Machine-learning estimates, not calculations

cubic boron nitride, O substitutional on N neighboring a Hf substitutional on B
functional: estimated HSE
remark: shallow levels aren't counted
transition level above valence band (+1/0): 3.76 eV

ferroelectric orthorhombic hafnia, Si substitutional on Hf neighboring a Lu substitutional on Hf
functional: ML-estimated HSE
binding energy (positive if they attract) (Lu_Hf(-1) + Si_Hf(-1) → Lu_Hf–Si_Hf(-2)): 0.06 eV

c-indium(III) oxide, O self-interstitial neighboring a vacant In site
functional: estimated HSE
binding energy (positive if they attract) (v_In(-3) + O_i(0) → v_In–O_i(-3)): 0.67 eV

ordered Hf0.5Zr0.5O2 in Pc, Mg substitutional on Zr neighboring a Cd substitutional on Zr, alloy with ordered site occupancy
functional: ML-estimated HSE
binding energy (positive if they attract) (between neutral defects): 1.22 eV